Zr2TiRh5B2 [P4/mbm], neutral Rh vacancy, Rh-rich / ML-DFT-r2SCAN / unrelaxed formation energy: 2.7 eV
ZrAuAl [P63/mmc], neutral Al vacancy, Al-rich / ML-DFT-r2SCAN / unrelaxed formation energy: 2.4 eV
Ca₃Al₂O [P4₁32], neutral Ca vacancy (V_Ca), under calcium-rich conditions / ML-DFT-r2SCAN / unrelaxed formation energy: 2.4 eV
La₂Th₂Ge₂P₃Pd₈ [R3m], neutral Th vacancy (V_Th), under thorium-rich conditions / ML-DFT-r2SCAN / unrelaxed formation energy: 4.7 eV
LaC₂ [I4/mmm], neutral La vacancy (V_La), under lanthanum-rich conditions / ML-DFT-r2SCAN / unrelaxed formation energy: 4.9 eV
MoAg6 [Cmcm], neutral Mo vacancy, Mo-rich / ML-DFT-r2SCAN / unrelaxed formation energy: 1.2 eV
Cu3In [P3m1], neutral Cu vacancy, Cu-rich / ML-DFT-r2SCAN / unrelaxed formation energy: 0.49 eV
La₃Ni₄Ge₄ [Immm], neutral Ni vacancy (V_Ni), under nickel-rich conditions / ML-DFT-r2SCAN / unrelaxed formation energy: 0.9 eV
Zn3CuAg2Pd3Rh3 [P4/mmm], neutral Zn vacancy, Zn-rich / ML-DFT-r2SCAN / unrelaxed formation energy: 2.6 eV
Zr₅V₃P [P6₃/mcm], neutral P vacancy (Vac_P), under phosphorus-rich conditions / ML-DFT-r2SCAN / unrelaxed formation energy: 4.0 eV
Bi₂Si₃O₉ [P6₃/m], neutral O vacancy (V_O), under oxygen-rich conditions / ML-DFT-r2SCAN / unrelaxed formation energy: 6 eV
AgMn9In2 [P4/mmm], neutral Mn vacancy, Mn-rich / ML-DFT-r2SCAN / unrelaxed formation energy: 1.0 eV